Estimates from a network trained on simulations (not simulated directly):

[ML-DFT (r2SCAN)] Rb2NaEuF6 (I4/m): static ε_r = 8.5
[ML-DFT (r2SCAN)] Nb2WO8 (P1): static ε_r = 28.0